PtSrTeO6 in P312, No. 149 by ML-r2SCAN → mean lattice thermal conductivity with one isotope of each element at 300 K by the Boltzmann equation in r2SCAN 10.9 W/(m K)
amorphous Si56Al31B13 oxynitride with 45% N by ML-r2SCAN with HSE06's shift (remark: a learned potential made the glass; this method failed a lab check) → predicted Tauc gap 5.21 eV
BRuO4 in P2_1/c, No. 14, neutral vacancy on the oxygen sublattice, O-rich by ML-r2SCAN → formation energy 2.33 eV
InAlMg2Lu2Se4S4 in Imma, No. 74, vacancy on the selenium sublattice, in the growth that favours it most by ML-r2SCAN+rVV10 with HSE06 band edges (remark: further charges may be stable) → formation energy with Fermi level in mid gap 1.22 eV